These calculated values have been blurred a little, so none is exact.

For Fm-3m Ag(111) on R-3 NiTiO3(0001) (remark: this method failed a lab check: work of separation), the work of interfacial separation at the approximate r2SCAN+rVV10 level of theory is 0.92 J/m^2.
The approximate r2SCAN+rVV10 result for the work of separation (WoS) of tantalum pentoxide (111) covered by palladium(111) (remark: this method failed a lab check: a work of adhesion's change between two substrates) is 0.88 J/m^2.
As for a film of lanthanum monotelluride (100) (Fm-3m) on cadmium selenide (11-20) (P6$_3$mc) (remark: this method failed a lab check: work of separation), the work of interfacial separation with approximate r2SCAN+rVV10 comes out at 0.69 J/m^2.
[approximate r2SCAN+rVV10] The work of separation (WoS) for lanthanum gallate (010) covered by chromium(110) (remark: the interface didn't stay intact; this method failed a lab check: a work of adhesion's change between two substrates) is about 2.4 J/m^2.
